Estimates for ideal, clean interfaces

Calculations on Bi<sub>2</sub>O<sub>2</sub>Te(101) (I4/mmm)/BaZnOS(110) (Cmcm) with ML-predicted r2SCAN+rVV10 yield an ideal work of separation (W<sub>sep</sub>) of 0.97 J m-2.

With ML-predicted r2SCAN+rVV10, we obtain for Ti<sub>2</sub>O(10-10) (P-3m1)/RhTe(10-10) (P6<sub>3</sub>/mmc) an ideal work of separation (W<sub>sep</sub>) of 3.58 J m-2.

With ML-predicted r2SCAN+rVV10, we obtain for HgIn(01-12) (R-3m)/LiZn(110) (Fd-3m) an ideal work of separation (W<sub>sep</sub>) of 1.56 J m-2.

Calculations on NbIr(100) (P4/mmm)/BaMoO<sub>3</sub>(100) (Pm-3m) with ML-predicted r2SCAN+rVV10 yield an ideal work of separation (W<sub>sep</sub>) of 3.9 J m-2.

With ML-predicted r2SCAN+rVV10, we obtain for P42/mnm IrO2(101) on P4/mmm FeNi(001) an ideal work of separation (W<sub>sep</sub>) of 4.7 J m-2.

Calculations on I4/mmm In(001) on Cmcm YGe(111) with ML-predicted r2SCAN+rVV10 yield an ideal work of separation (W<sub>sep</sub>) of 1.28 J m-2.

With ML-predicted r2SCAN+rVV10, we obtain for HfSi(210) (Pnma)/PtO<sub>2</sub>(010) (Pnnm) (remark: this method failed a lab check: work of separation) an ideal work of separation (W<sub>sep</sub>) of 3.81 J m-2.

Calculations on V<sub>3</sub>Sb(110) (Pm-3n)/SiO<sub>2</sub>(10-11) (P3<sub>2</sub>21) with ML-predicted r2SCAN+rVV10 (remark: this method failed a lab check: work of separation) yield an ideal work of separation (W<sub>sep</sub>) of 3.62 J m-2.

Calculations on Nb<sub>3</sub>Te(100) (Pm-3n)/SrTiN<sub>2</sub>(001) (P4/nmm) with ML-predicted r2SCAN+rVV10 (remark: this method failed a lab check: work of separation) yield an ideal work of separation (W<sub>sep</sub>) of 1.8 J m-2.

Calculations on Pd(001) on Sn-ended Zr2SnC(0001) (211 MAX structure) with ML-predicted r2SCAN+rVV10 (remark: this method has passed no lab check, and failed one on pairs that react) yield a separation work of 4.03 J m-2.

With ML-predicted r2SCAN+rVV10, we obtain for I4/mcm Co2B(101) on Im-3m Ta(111) an ideal work of separation (W<sub>sep</sub>) of 4.87 J m-2.

Calculations on Rb<sub>2</sub>PtS<sub>2</sub>(011) (Immm)/TiO<sub>2</sub>(100) (P4<sub>2</sub>/mnm) with ML-predicted r2SCAN+rVV10 yield an ideal work of separation (W<sub>sep</sub>) of 0.52 J m-2.

Calculations on YCuO<sub>2</sub>(11-20) (P6<sub>3</sub>/mmc)/BaZnF<sub>4</sub>(010) (Cmc2<sub>1</sub>) with ML-predicted r2SCAN+rVV10 yield an ideal work of separation (W<sub>sep</sub>) of 0.8 J m-2.

Calculations on F-43m GaN(100) on P-3m1 ZrS2(0001) with ML-predicted r2SCAN+rVV10 yield an ideal work of separation (W<sub>sep</sub>) of 1.26 J m-2.

With ML-predicted r2SCAN+rVV10, we obtain for Ibam SiS2(010) on P42/nmc ZrO2(001) an ideal work of separation (W<sub>sep</sub>) of 0.23 J m-2.

Calculations on BP(110) (F-43m)/MgF<sub>2</sub>(110) (P4<sub>2</sub>/mnm) with ML-predicted r2SCAN+rVV10 yield an ideal work of separation (W<sub>sep</sub>) of 0.41 J m-2.

Calculations on TbHg(100) (Pm-3m)/ZrRh<sub>3</sub>(100) (Pm-3m) with ML-predicted r2SCAN+rVV10 yield an ideal work of separation (W<sub>sep</sub>) of 4.06 J m-2.

With ML-predicted r2SCAN+rVV10, we obtain for Ti<sub>2</sub>AlC(0001) (P6<sub>3</sub>/mmc)/HfO<sub>2</sub>(001) (P4<sub>2</sub>/nmc) (remark: this method failed a lab check: work of separation) an ideal work of separation (W<sub>sep</sub>) of 2.86 J m-2.

Calculations on KCl(100) (Fm-3m)/Rb<sub>2</sub>SnCl<sub>6</sub>(100) (Fm-3m) with ML-predicted r2SCAN+rVV10 yield an ideal work of separation (W<sub>sep</sub>) of 0.15 J m-2.

Calculations on ZrB<sub>2</sub>(10-11) (P6/mmm)/NaCl(110) (Fm-3m) with ML-predicted r2SCAN+rVV10 (remark: this method failed a lab check: work of separation) yield an ideal work of separation (W<sub>sep</sub>) of 0.73 J m-2.

Calculations on I4/mcm Nb5Ge3(110) on P42/mnm RuO2(100) with ML-predicted r2SCAN+rVV10 yield an ideal work of separation (W<sub>sep</sub>) of 5.1 J m-2.

Calculations on MoO<sub>2</sub>(10-1) (P2<sub>1</sub>/c)/Cu<sub>3</sub>Sn(100) (Pmmn) with ML-predicted r2SCAN+rVV10 yield an ideal work of separation (W<sub>sep</sub>) of 1.13 J m-2.

With ML-predicted r2SCAN+rVV10, we obtain for LiPd(10-10) (P-6m2)/Ge(100) (Fd-3m) (remark: this method failed a lab check: work of separation) an ideal work of separation (W<sub>sep</sub>) of 3.07 J m-2.

With ML-predicted r2SCAN+rVV10, we obtain for YPt<sub>3</sub>(111) (Pm-3m)/Ba<sub>3</sub>As<sub>2</sub>O<sub>8</sub>(0001) (R-3m) (remark: this method failed a lab check: work of separation) an ideal work of separation (W<sub>sep</sub>) of 1.06 J m-2.

With ML-predicted r2SCAN+rVV10, we obtain for Pm-3m Cu3Au(100) on Fm-3m LuS(100) an ideal work of separation (W<sub>sep</sub>) of 2.16 J m-2.

Calculations on RbHoS<sub>2</sub>(0001) (R-3m)/CoAl<sub>2</sub>O<sub>4</sub>(100) (Fd-3m) with ML-predicted r2SCAN+rVV10 yield an ideal work of separation (W<sub>sep</sub>) of 0.5 J m-2.

Calculations on TiTe<sub>2</sub>(0001) (P-3m1)/YPO<sub>4</sub>(110) (I4<sub>1</sub>/amd) with ML-predicted r2SCAN+rVV10 (remark: this method failed a lab check: work of separation) yield an ideal work of separation (W<sub>sep</sub>) of 0.23 J m-2.

Calculations on P42/mnm RuO2(101) on Fm-3m Ag(111) with ML-predicted r2SCAN+rVV10 yield an ideal work of separation (W<sub>sep</sub>) of 1.21 J m-2.

With ML-predicted r2SCAN+rVV10, we obtain for PtS<sub>2</sub>(0001) (P-3m1)/AlN(0001)A (P6<sub>3</sub>mc) an ideal work of separation (W<sub>sep</sub>) of 1.49 J m-2.

Calculations on ZrB<sub>12</sub>(110) (Fm-3m)/Sr<sub>2</sub>SnS<sub>4</sub>(010) (Ama2) with ML-predicted r2SCAN+rVV10 (remark: this method failed a lab check: work of separation) yield an ideal work of separation (W<sub>sep</sub>) of 1.19 J m-2.

Calculations on Ir(111) (Fm-3m)/RuIn<sub>3</sub>(101) (P4<sub>2</sub>/mnm) with ML-predicted r2SCAN+rVV10 (remark: this method failed a lab check: work of separation) yield an ideal work of separation (W<sub>sep</sub>) of 3.16 J m-2.

With ML-predicted r2SCAN+rVV10, we obtain for Ti<sub>2</sub>AlC(0001) (P6<sub>3</sub>/mmc)/Rb<sub>2</sub>CaH<sub>4</sub>(001) (I4/mmm) (remark: this method failed a lab check: work of separation) an ideal work of separation (W<sub>sep</sub>) of 0.97 J m-2.